Estimates, from a fitted model

# ML-estimated elastic constant C12 [GPa]; ML-estimated Debye temperature Θ_D [kelvin]
BaRbBr3 = 9.5 140
LiY0.9Eu0.1F4 = 54 420
GaAsS4 = 2.06 240
SeO = 13.1 190
Fe1.17Ru2.83 (Fm-3m, #225) = 173 500
Al0.8Co1.896Ni4.424W0.88 = 166 430
VGeSe4 = 16.8 200
AlN0.98O0.02 = 143 960
H1.92Br0.08 = 1.10 160
TaSrS = 44.6 250
Ir0.7Rh0.3 = 227 440
YbMg2Cr2 = 24.7 280
HoFe2B2C = 124 480
Hf1.4Mn0.6Fe = 88 310
V0.1Ti0.9C0.91 = 121 910
SiTe = 20.7 220
Ti0.37Ni1.63 = 143 430
DyTa2 = 76 170
Ta0.59Mo0.41 = 167 300
CdZrSe2S = 33.1 220
YbCa2 = 14.7 170
Hg2FeS3 = 32.5 180
SiSePd = 56 330
Au0.85Al0.15 = 141 150